Surrogate-model predictions

{"formula": "ZnTe", "sg": "F-43m", "case": "Ga-on-Zn substitution next to one Hf atom in place of a host Zn atom", "xc": "ML-predicted HSE06", "pair binding energy (Ga_Zn(+1) + Hf_Zn(+2) → Ga_Zn–Hf_Zn(+3)) [eV]": -0.47}
{"formula": "hexagonal La2O3", "case": "Cl at an O site paired with a Si atom occupying a La site", "xc": "surrogate HSE06", "binding energy of the pair in charge state -2 [eV]": 1.19}
{"formula": "4H-SiC", "case": "substitutional Mg on the Si site adjacent to the Zn-on-C substitution", "xc": "ML-predicted HSE06", "fixed-charge binding energy for Mg_Si(-2) + Zn_C(-1) → Mg_Si–Zn_C(-3) [eV]": -0.64}
{"formula": "wurtzite GaN", "sg": "P63mc", "case": "nearest-neighbor pair of a K_Ga substitution and germanium at a gallium site", "xc": "ML-predicted HSE06", "binding energy (positive if they attract) (between neutral defects) [eV]": 2.88}